Values estimated by a neural network for possibly hypothetical materials

ML-HSE gives Ga_In in InF₃ in Pnna (remark: further charges may be stable) a transition level ε(0/1−) measured from the VBM of 6.12 eV.
ML-HSE predicts that Y₅Al₁₀Ga₉O₃₃ in R3m has a predicted band gap Eg of 3.52 eV.
an ML model of the study of adsorption in HSE06+D4 (starting from r2SCAN's structures) predicts that the (111) surface of Sc₃HfPt₄ in Pmmm has an adsorption energy E_ads of CO calculated using HSE06 with the D4 dispersion correction of -1.76 eV.
ML-r2SCAN+rVV10 predicts that Te₇₅Ge₁₈Si₇ glass (remark: a learned potential made the glass) has a formation energy of 0.07 eV per atom.
ML-r²SCAN predicts that BaNiSe₂ in P4/nmm has an ωp of 1.58 eV.
an ML model of a learned potential predicts that Te₃₇Se₂₈Ge₂₃Si₁₂ glass has a dens. of 4.47 g/cm3.
ML-r2SCAN+rVV10 with HSE06 band edges predicts that a Ca₂ZnN₂(001) (I4/mmm)/MgCl₂(0001) (P3̄m1) heterostructure has a hole barrier from the film into the substrate of 6.12 eV.
ML-r2SCAN with HSE06 band edges predicts that interstitial H in SrCu2GeS4 in P3221 (remark: further charges may be stable) has a transition level ε(1+/0) measured from the VBM of 0.95 eV.
ML-r²SCAN predicts that MgHf15Si16 in Cm has a predicted band gap Eg of 0.00 eV.
ML-r²SCAN gives Zr₀.₉₅Ge₀.₀₅O₂ glass (remark: a learned potential made the glass) a static dielectric constant of 23.3.
ML-r2SCAN+rVV10 gives amorphous Pd65Ba26La9 oxide (remark: a learned potential made the glass) a dens. of 5.87 g/cm3.
ML-r2SCAN+rVV10 gives C11H16O2Ta5 in I212121 a me* of 4.5 m0.
ML-r²SCAN gives Zr₁₀Mn₇Ga₂Fe in P3̄m1 an ωp of 2.26 eV.
ML-r2SCAN+rVV10 predicts that Se₈₈S₈Sn₄ glass (remark: a learned potential made the glass) has a formation energy of 0.06 eV per atom.
ML-r²SCAN predicts that YBiIrO6 in P-31c has a predicted band gap Eg of 0.24 eV.
ML-r²SCAN gives the (12-30) surface of Sr7Rh6 in P63/m a surface energy γ of 0.66 J m-2.
ML-r2SCAN+rVV10 with HSE06 band edges predicts that a film of Ta₂C(101̄0) (P3̄m1) on MgI₂(0001) (P3̄m1) (remark: this method failed a lab check) has an electron injection barrier of 0.51 eV.
an ML model of a dielectric-dependent hybrid with spin–orbit coupling gives the Pb₀.₅Ca₀.₅HfO₃/BiScO₃ heterojunction (substrate: NdScO₃(001)) (remark: this method failed a lab check) an electron barrier from the first layer into the second layer of -1.12 eV.
ML-HSE06 with spin–orbit coupling predicts that Si0.1875Ge0.8125/Si0.5Ge0.5 on Si(001) (remark: this method failed a lab check) has an electron barrier from the first layer into the second layer of -0.13 eV.
ML-HSE06 with spin–orbit coupling predicts that the In₀.₃₁₂₅Al₀.₃₇₅Ga₀.₃₁₂₅As/Al₀.₅Ga₀.₅As₀.₅₆₂₅Sb₀.₄₃₇₅ heterojunction (substrate: InP(001)) (remark: this method failed a lab check) has an electron barrier from the first layer into the second layer of 0.52 eV.
ML-r²SCAN predicts that Sc4Pt3Sn in P4/mmm has a predicted band gap Eg of 0.00 eV.
ML-r²SCAN gives LaNiIrGaGe in P4/nmm a predicted band gap Eg of 0.00 eV.
ML-r²SCAN predicts that Au₃In on an a-SiO₂ substrate (remark: a learned potential made the glass) has an unrelaxed work of separation of 0.11 J m-2.
ML-HSE gives ZnTe₂ in P4̄2₁m a predicted band gap Eg of 1.56 eV.